Predictions of a model fitted to DFT (not first-principles results):

Within ML-r²SCAN, a-Hf₀.₈Zr₀.₁₁Ca₀.₀₉O₁.₀₆N₀.₅₇ (remark: a learned potential made the glass) is found to have a static dielectric constant of 22.8.
Within ML-r²SCAN, aluminum dissolved at low concentration in bcc elemental chromium is found to have a ΔH_sol (elemental solute reference) of -0.40 eV.
Within ML-r2SCAN+rVV10, Cmcm Hf3AlN(001) on Pm-3m Na3OCl(110) (remark: this method failed a lab check) is found to have a work of separation per unit area of 1.25 J m⁻².
bilayer Nb₃SiTe₆ was studied in ML-r2SCAN+rVV10 (remark: this method failed a lab check), where its separation energy per unit area equals 0.360 J m⁻².
Within ML-r²SCAN, the tetragonal SrLaInGeO₆ (1 1 1) surface (P4/nmm) is found to have an ionization potential of 5.69 eV.
Within an ML model of a dielectric-dependent hybrid+SOC, K0.5Na0.5Ta0.5Nb0.5O3/KTa0.25Nb0.75O3 on NdGaO3(001) (remark: this method failed a lab check) is found to have a band offset CBM(KTa₀.₂₅Nb₀.₇₅O₃) − CBM(K₀.₅Na₀.₅Ta₀.₅Nb₀.₅O₃) of -0.41 eV.
β-Al0.75Ga1.25O3/β-Al0.5In0.25Ga1.25O3 on β-Al0.25Ga1.75O3(001) was studied in an ML model of a dielectric-dependent hybrid+SOC (remark: this method failed a lab check), where its band offset CBM(β-Al₀.₅In₀.₂₅Ga₁.₂₅O₃) − CBM(β-Al₀.₇₅Ga₁.₂₅O₃) equals -0.47 eV.
Within ML-r²SCAN, the hexagonal LaNbGa₃ (10-11) surface (P6₃/mmc) is found to have a surface formation energy of 1.44 J m⁻².